Q: What does ML-r2SCAN+rVV10 give for SrPdIn₄ in Cmcm?
A: The bulk modulus is 59 GPa.

Task: estimate the ML-DFT (r2SCAN) result for yttrium orthosilicate in Cmcm.
Answer: bulk modulus 141 GPa

Task: estimate the ML-DFT (r2SCAN) result for Au₃₁InS₁₆ in R-3m.
Answer: bulk modulus 50.2 GPa

Task: estimate the ML-r2SCAN+rVV10 result for Ca₃AsN in Pm-3m.
Answer: bulk modulus 69 GPa